Learned estimates of DFT results for real and hypothetical materials (not calculations).

Calculations on Nb4V6Pd3Rh7 [P-43m, no. 215] with ML-r²SCAN yield an optical reflectivity R at 650 nm of 63 %.
With ML-r²SCAN, we obtain for Al5SiBi2Au3 [Immm, no. 71] an optical reflectivity R at 650 nm of 55 %.
With ML-r²SCAN, we obtain for Zr2MnP2 [P4/mbm, no. 127] an optical reflectivity R at 650 nm of 52 %.
Calculations on ScMgCa [P4/nmm, no. 129] with ML-r²SCAN yield an optical reflectivity R at 650 nm of 65 %.
With ML-r²SCAN, we obtain for ScNi2 [Im-3m] an optical reflectivity R at 650 nm of 68 %.
Calculations on Sr2RuZr3Sn4 [P-4m2, no. 115] with ML-r²SCAN yield an optical reflectivity R at 650 nm of 48 %.
With ML-r²SCAN, we obtain for Y2MnPt3Ga4 [P-4m2, no. 115] an optical reflectivity R at 650 nm of 58 %.
With ML-r²SCAN, we obtain for Zr3Ir [Pnma, no. 62] an optical reflectivity R at 650 nm of 58 %.